Surrogate-model predictions

| Crystal | Functional | Remark | Work of interfacial separation [J/m^2] |
|---|---|---|---|
| hexagonal Ti<sub>2</sub>GaC (0001)/rhombohedral Al<sub>2</sub>O<sub>3</sub> (01-12) | surrogate r2SCAN+rVV10 | this method failed a lab check: work of separation | 2.54 |
| cubic PrPt<sub>2</sub> (100)/tetragonal LaOF (001) | surrogate r2SCAN+rVV10 | this method failed a lab check: work of separation | 1.29 |
| hexagonal Nb<sub>2</sub>GaC (0001)/trigonal BaMg<sub>2</sub>Sb<sub>2</sub> (0001) | surrogate r2SCAN+rVV10 | this method failed a lab check: work of separation | 2.23 |
| hexagonal Re (10-10)/trigonal Hf<sub>2</sub>N<sub>2</sub>S (0001) | surrogate r2SCAN+rVV10 | this method failed a lab check: work of separation | 2.85 |
| tetragonal W<sub>2</sub>B (101)/cubic Cs<sub>2</sub>TeCl<sub>6</sub> (100) | surrogate r2SCAN+rVV10 | this method failed a lab check: work of separation | 0.51 |
| rhombohedral GeTe (11-20)/orthorhombic Rb<sub>2</sub>PtS<sub>2</sub> (011) | surrogate r2SCAN+rVV10 | - | 0.35 |
| P63/mmc Ru(10-10) on I41/a CaZnF4(101) | surrogate r2SCAN+rVV10 | this method failed a lab check: work of separation | 1.17 |
| cubic CdF<sub>2</sub> (111)/cubic PbTe (100) | surrogate r2SCAN+rVV10 | - | 0.45 |